Compound & Space group & Functional & Remark & Result \\
\hline
amorphous Si89La11 oxynitride with 34% N & - & ML-HSE06 & a learned potential made the glass & estimated bandgap energy with band tails included 4.5 eV \\
amorphous Si87Y13 oxynitride with 17% N & - & an ML model of a learned potential & - & mass density 2.8 g cm⁻³ \\
Ba6Pr3Ti2Co2Sb3O24 & C2/c & ML-r2SCAN+U and HSE06 & - & high-frequency dielectric constant 4.3 \\
P$_4$H$_{18}$Pd$_9$C$_{12}$N$_2$ & No. 19 & ML-r2SCAN & - & high-frequency dielectric constant 6.3 \\